Rough figures, taken from calculations and perturbed at random.

For reference, the approximate HSE migration barrier in the (0 0 1) plane for Cl hopping between interstitial positions in silicon carbide (P6₃mc, 4H, 1+ charge state) is about 2.1 eV.
Approximate r2SCAN+rVV10 with HSE06 band edges puts the conduction-band offset (top layer minus the bottom layer) for a TiNBr/MoS₂ van der Waals heterostructure at about -1.50 eV.
With exchange and correlation described by approximate r²SCAN, the 3D migration energy barrier E_m for F migration by the interstitial mechanism in SiGe (F-43m, ordered zinc-blende, charge -1) is 1.07 eV.
Note on MgBr2 on WSe2: conduction-band offset (top layer minus the bottom layer) with approximate r2SCAN+rVV10 with HSE06 band edges is about 1.59 eV.
Our approximate r²SCAN estimate of the metastable (0/1-) acceptor level above the valence band for a defect pair of substitutional Al on the Zr site and substitutional Al on the Zr site in monoclinic zirconium dioxide is about 1.7 eV.
The approximate HSE data give the (0/2-) transition level below the conduction band for a defect pair of a Ga vacancy and substitutional Ti on the Ga site in β-gallium(III) oxide as about 2.3 eV.
What does approximate HSE give for the E_bind for neutral defects (positive = bound) of a nitrogen–aluminum divacancy in aluminum nitride (remark: v_Al can rearrange into a lower defect)? about 5.57 eV.
[approximate HSE06+SOC] The impurity segregation energy from the bulk for As_Si at the a-Ti₀.₅₀Si₀.₅₀/Si contact (plane 4, site 4, 4 Si neighbours, sample 14) is about -0.54 eV.
Using approximate r²SCAN, we find that the E_bind for Ca(Hf)′′ + Si(Hf)× -> (Ca(Hf)–Si(Hf))′′ (positive = bound) for a defect pair of substitutional Si on the Hf site and substitutional Ca on the Hf site in monoclinic hafnia is 0.7 eV.
In the approximate HSE description of a vacancy of Ge next to interstitial H in zinc-blende SiGe (F-43m, an ordered alloy) (remark: v_Ge–H_i(-1) can rearrange into a lower defect; v_Ge(-1) can rearrange into a lower defect), the E_bind for E_F = E_v + E_g/2 (positive = bound) is about 2.06 eV.
Note on As migration by the vacancy mechanism in BN (P63/mmc, hexagonal, on N's site, paired with a vacancy of N, charge +1): migration barrier in the (0 0 1) plane with approximate HSE is about 5.2 eV.
Approximate r²SCAN predicts the binding energy of the solute-vacancy pair (positive when bound) for migration of the Mn(Ti)–V(Ti) pair in titanium (P6₃/mmc, hcp) to be 0.13 eV.
Applied to Be in place of Ge or Si at the interface of Si0.75Ge0.25 on Si(110) (1.19×10¹⁴ per cm²) (remark: the alloy is an ordered stand-in), approximate HSE gives the E_seg (from bulk Si) as -0.32 eV.
For a system consisting of the Mo (110)/monolayer InSe junction (remark: the sheet didn't stay whole; this method failed a lab check: a barrier's change between two contacts, against spectra), the approximate r2SCAN+rVV10 with HSE06 band edges p-SBH is 1.36 eV.
Approximate PBE0 puts the (0/2-) transition level above the valence band for a defect pair of substitutional Sc on the Hf site and substitutional N on the O site in polar orthorhombic hafnia (Pca2₁) at about 2.77 eV.
In the case of a defect pair of the F interstitial and substitutional F on the O site in IGZO (P2/m, an ordered alloy) (remark: F_i can rearrange into a lower defect), the E_bind for p-type limit, E_F = E_v (positive = bound) from approximate HSE is 0.27 eV.
